Surrogate-model predictions

formula  method  remark  work of interfacial separation [J m⁻²]
fcc Al(100)/fcc Rh(111) interface  surrogate r2SCAN+rVV10  -  5.02
bcc W(100)/tetragonal SrNb4O6(001) interface  surrogate r2SCAN+rVV10  -  2.44
tetragonal CsN3(100)/cubic NaF(100) interface  surrogate r2SCAN+rVV10  -  0.24
rhombohedral PtTe(0001)/orthorhombic TiGe2(111) interface  surrogate r2SCAN+rVV10  -  0.67
Fm-3m Pt(110) on R32 Ni3Se2(10-11)  surrogate r2SCAN+rVV10  -  2.41
tetragonal YSi2(103)/fcc Pt(100) interface  surrogate r2SCAN+rVV10  -  4.97
cementite-type Cr3C(010)/orthorhombic Ag3Sn(100) interface  surrogate r2SCAN+rVV10  -  3.38
P6222 TaGe2(10-10) on Pm-3m BaSnO3(100)  surrogate r2SCAN+rVV10  this method failed a lab check: work of separation  2.37
δ-NbN(100)/tetragonal Nb3Si2(100) interface  surrogate r2SCAN+rVV10  -  2.88
monoclinic Pt3Si(11-1)/L12 ThRh3(100) interface  surrogate r2SCAN+rVV10  -  3.96
Cmcm TiSi2(021) on Cmmm Ta5B6(111)  surrogate r2SCAN+rVV10  -  3.3
fcc Ag(111)/rhombohedral AgScO2(0001) interface  surrogate r2SCAN+rVV10  this method failed a lab check: work of separation  1.66
X1-La2SiO5(100)/rhombohedral RbSmO2(10-14) interface  surrogate r2SCAN+rVV10  -  1.17
tetragonal Cr5B3(101)/L12 CuAu3(110) interface  surrogate r2SCAN+rVV10  -  3.46
tetragonal SrMoO4(001)/ferroelectric orthorhombic HfO2(100) interface  surrogate r2SCAN+rVV10  -  1.49
hexagonal Mg(10-11)/orthorhombic HfTe5(010) interface  surrogate r2SCAN+rVV10  -  0.77